According to ML-r2SCAN shifted to the HSE06 gap, SrCeReH6 (space group F-43m) has an index of refraction n for 589 nm light of 2.34. At the ML-r2SCAN shifted to the HSE06 gap level, Al4La17N33Si9 (space group F-43m) shows an index of refraction n for 589 nm light of 2.59. According to ML-r2SCAN+rVV10 shifted to the HSE06 gap, S5SeY4 (space group Immm) has an index of refraction n for 589 nm light of 2.62. According to ML-r2SCAN shifted to the HSE06 gap, Ca6N4O23Sc6Si7 (space group Cmcm) has an index of refraction n for 589 nm light of 1.88. According to ML-r2SCAN+rVV10 shifted to the HSE06 gap, S6SnTe2 (space group C2/m) has an index of refraction n for 589 nm light of 4.44. At the ML-r2SCAN+U shifted to the HSE06 gap level, GaCrCl2F (space group P4/mmm) shows an index of refraction n for 589 nm light of 2.17. At the ML-r2SCAN shifted to the HSE06 gap level, RbDyF4 (space group I41/amd) shows an index of refraction n for 589 nm light of 1.49. According to ML-r2SCAN+rVV10 shifted to the HSE06 gap, H6KNa5 (space group C2/m) has an index of refraction n for 589 nm light of 1.67. At the ML-r2SCAN+rVV10 shifted to the HSE06 gap level, C10H6Br2 (space group Cc) shows an index of refraction n for 589 nm light of 2.08. According to ML-r2SCAN shifted to the HSE06 gap, Ba3Bi2CaMgO8 (space group P63/mmc) has an index of refraction n for 589 nm light of 2.14. According to ML-r2SCAN+rVV10 shifted to the HSE06 gap, MgS53Sn24 (space group Cm) has an index of refraction n for 589 nm light of 2.88. According to ML-r2SCAN+rVV10 shifted to the HSE06 gap, IMnSbTe2 (space group C2/m) has an index of refraction n for 589 nm light of 4.56. At the ML-r2SCAN shifted to the HSE06 gap level, As2Ga7O33Sc7Sr7 (space group I4/m) shows an index of refraction n for 589 nm light of 1.94. At the ML-r2SCAN+rVV10 shifted to the HSE06 gap level, C26H20B2Cl2V4O4 (space group C2) shows an index of refraction n for 589 nm light of 2.08. At the ML-r2SCAN+rVV10 shifted to the HSE06 gap level, AgBa3Nb2O9 (space group P-1) shows an index of refraction n for 589 nm light of 2.58. According to ML-r2SCAN+rVV10 shifted to the HSE06 gap, CsK2H9C6S9 (space group P-1) has an index of refraction n for 589 nm light of 1.98. According to ML-r2SCAN+rVV10 shifted to the HSE06 gap, AcBrO2Sr (space group I4mm) has an index of refraction n for 589 nm light of 1.93. At the ML-r2SCAN shifted to the HSE06 gap level, Pa(TeO4)2Br (space group P-3m1) shows an index of refraction n for 589 nm light of 2.08. At the ML-r2SCAN shifted to the HSE06 gap level, Mg6Zr3Ti7Zn3O29 (space group Cmc21) shows an index of refraction n for 589 nm light of 2.11. According to ML-r2SCAN+rVV10 shifted to the HSE06 gap, Lu2S2Se (space group P-1) has an index of refraction n for 589 nm light of 2.63. According to ML-r2SCAN+rVV10 shifted to the HSE06 gap, Ag2InSbSe4 (space group I-4) has an index of refraction n for 589 nm light of 3.57. At the ML-r2SCAN+U shifted to the HSE06 gap level, Cs2F6KMo (space group Fm-3m) shows an index of refraction n for 589 nm light of 1.56. At the ML-r2SCAN+rVV10 shifted to the HSE06 gap level, AcHBrCl (space group R3m) shows an index of refraction n for 589 nm light of 1.95. At the ML-r2SCAN+rVV10 shifted to the HSE06 gap level, AlAs2InS8 (space group P222) shows an index of refraction n for 589 nm light of 2.22.